Learned estimates of DFT results for materials that may not exist (not first-principles results).

K2ZnSiPo4 (I-42m, tetragonal) by ML-r²SCAN+rVV10 → valence-band hole effective mass 0.6 m₀
IrP5O15 (P21/m) by ML-r²SCAN+U+rVV10 → valence-band hole effective mass 10 m₀